Estimated by a model fitted to DFT

According to ML-HSE06, the Sc_Ga-Cu_i pair in wurtzite GaN (P63mc) (remark: shallow levels aren't counted) has a transition level above valence band (+1/-1) of 3.08 eV.
According to ML-HSE06, a single In atom replacing Zr adjacent to a single Cl atom replacing O in baddeleyite (ZrO2) (remark: shallow levels aren't counted) has a location of ε(+4/+2) above the valence band edge of 0.44 eV.
At the ML-predicted HSE06 level, Sc replacing a Mg atom next to a Fe_i interstitial in rock-salt MgO (remark: shallow levels aren't counted) shows a location of ε(+3/+2) above the valence band edge of 2.18 eV.
At the ML-predicted HSE06 level, Sn on the Hf sublattice directly beside Mo substituting for Hf in polar orthorhombic HfO2 (remark: shallow levels aren't counted) shows a transition level for -2/-3 relative to the VBM of 4.81 eV.
According to ML-estimated HSE06, substitutional Be on the Al site as a nearest neighbour of the Al monovacancy in rhombohedral LaAlO3 (remark: shallow levels aren't counted) has an energy of the -3/-4 transition above the valence band top of 1.4 eV.
According to surrogate HSE06, gallium substituting for hafnium next to a scandium atom occupying a zirconium site in HfZrO4 (Pc) (an ordered alloy) (remark: shallow levels aren't counted) has a +1/0 charge-state transition energy above the VBM of 0.57 eV.
At the estimated HSE06 level, the Ba_B substitutional defect with the Fe_i defect as its nearest neighbour in bulk hexagonal BN (remark: shallow levels aren't counted) shows a +1/0 level, VBM-referenced of 2.51 eV.
According to ML-HSE06, B on the In sublattice adjacent to an extra Cu atom between lattice sites in bixbyite In2O3 (remark: shallow levels aren't counted) has an energy of the +2/+1 transition above the valence band top of 1.65 eV.
According to surrogate HSE06, Ga on Mo's site next to N on S's site in bulk 2H-MoS2 (remark: shallow levels aren't counted) has a 0/-1 level, VBM-referenced of 0.27 eV.
At the estimated HSE06 level, Mg at a Ti site next to Mo at a Ti site in tetragonal SrTiO3 (remark: shallow levels aren't counted) shows a transition level above valence band (-1/-2) of 3.21 eV.
At the ML-predicted HSE06 level, the nearest-neighbour pair of Sb substituting for Sn and substitutional Ti on the Sn site in rutile SnO2 (remark: shallow levels aren't counted) shows a +2/+1 thermodynamic level (from VBM) of 0.08 eV.
According to estimated HSE06, the F-on-As substitution next to Be at a site normally held by Ga in zinc-blende GaAs (F-43m) (remark: shallow levels aren't counted) has an energy of the +1/-1 transition above the valence band top of 0.99 eV.
According to ML-HSE06, the 1NN complex of Nb on the W sublattice with the P-on-W substitution in 2H-WS2 (remark: shallow levels aren't counted) has a E(-1/-2) − E_VBM of 0.71 eV.
According to surrogate HSE06, a nearest-neighbor pair of substitutional hafnium on the silicon sublattice and beryllium at a silicon site in β-Si3N4 (P63/m) (remark: shallow levels aren't counted) has a -1/-2 ionization level above the VBM of 1.54 eV.
According to estimated HSE06, a complex of Mg at a site normally held by Y and Zn substituting for Y at nearest-neighbour separation in cubic Y2O3 (Ia-3) (remark: shallow levels aren't counted) has an energy of the -1/-2 transition above the valence band top of 1.51 eV.
At the ML-HSE06 level, the O_P substitutional defect immediately neighbouring Ca at a site normally held by Ga in zinc-blende GaP (F-43m) (remark: shallow levels aren't counted) shows a transition level above valence band (-1/-2) of 1.89 eV.
According to surrogate HSE06, the 1NN complex of an extra Si atom between lattice sites with a single Ni interstitial in silicon (remark: shallow levels aren't counted) has a ε(0/-1) above the valence band maximum of 1.04 eV.
At the estimated HSE06 level, Ge substituting for Ga next to a vacancy on the Ga site in InGaZnO4 (P2/m) (an ordered alloy) (remark: shallow levels aren't counted) shows a transition level above valence band (+1/-1) of 1.29 eV.
According to surrogate HSE06, Na at a site normally held by Hf next to the Be_Si substitutional defect in HfSiO4 (I41/amd) (remark: shallow levels aren't counted) has a thermodynamic charge transition level (-1/-2) from the valence band of 1.77 eV.
According to ML-estimated HSE06, a carbon atom occupying an oxygen site next to an I_O substitution in α-quartz SiO2 (remark: shallow levels aren't counted) has a position of the 0/-1 level above the VBM of 4.68 eV.
At the ML-predicted HSE06 level, Al on Ge's site next to C on O's site in quartz-type GeO2 (remark: shallow levels aren't counted) shows a -2/-3 level, VBM-referenced of 5.31 eV.
According to ML-estimated HSE06 hybrid DFT, a complex of Al at the Zn position and a vanadium interstitial defect in zinc-blende ZnTe (remark: shallow levels aren't counted) has a (3+/2+) CTL above the VBM of 0.05 eV.
At the estimated HSE06 level, a complex of F substituting for Te and substitutional Te on the Cd site at nearest-neighbour separation in zinc-blende CdTe (F-43m) (remark: shallow levels aren't counted) shows a +1/-1 level, VBM-referenced of 1.33 eV.
According to ML-HSE06, Hf on Al's site next to Ni on Al's site in α-Al2O3 (R-3c) (remark: shallow levels aren't counted) has a ε(0/-1) − E_V of 6.17 eV.